Within ML-HSE06, the (01-18) facet of SrK2(CO3)2 in R-3 (from the bulk band edges) is found to have an ionisation energy of 5.91 eV.

Within ML-r²SCAN+rVV10, Ba3Sr6Sn2GeS12 in Pmmm (at T = 300 K) is found to have a lattice contribution to thermal conductivity in the isotopically pure limit of 1.50 W m⁻¹ K⁻¹.

Within ML-r2SCAN, RhAlGe in P4/nmm is found to have a shear modulus μ of 41.1 GPa.

Within ML-r²SCAN+rVV10, the (001) facet of YBeVO4 in Pnma is found to have an ionisation energy of 3.78 eV.

Within ML-r2SCAN, Ni3GeSbAs2 in Pnma is found to have an estimated energy band gap of 0.00 eV.

Within ML-r²SCAN+rVV10 with HSE06 band edges, a film of orthorhombic Rb2S5 (001) on zircon-type NbBO4 (110), coincidence cell 2 is found to have a valence band lineup (Rb2S5 measured from NbBO4) of 2.98 eV.

Within an ML model of a dielectric-dependent hybrid with spin–orbit coupling, KNbO3/CaZr0.75Ti0.25O3 on KTaO3(001) (remark: this method failed a lab check) is found to have a valence band lineup (KNbO3 measured from CaZr0.75Ti0.25O3) of 0.37 eV.

MnSi in P213 was studied in ML-r²SCAN, quasi-harmonic to first order, where its r²SCAN orientation-averaged coefficient of linear thermal expansion at 300 K equals 9.7 ×10⁻⁶ K⁻¹.

Within ML-r²SCAN+rVV10 with HSE06 band edges, Al (111) bonded to WO3 (001) is found to have a Schottky barrier to the conduction band of 0.04 eV.

A neutral Cl vacancy in CoMn6Cl15 in Im-3m (Cl-rich) was studied in ML-r²SCAN+rVV10, where its ΔE_f equals 2.76 eV.

amorphous S38Ba62 was studied in ML-r²SCAN+rVV10 (remark: a learned potential made the glass), where its mass density equals 4.60 g/cm3.

the junction between PbSnO3 and KNbO3, (001) orientation, at the in-plane lattice constant of Ba0.5Sr0.5Zr0.75Sn0.25O3 was studied in an ML model of a dielectric-dependent hybrid with spin–orbit coupling (remark: this method failed a lab check), where its conduction band lineup (KNbO3 measured from PbSnO3) equals -0.51 eV.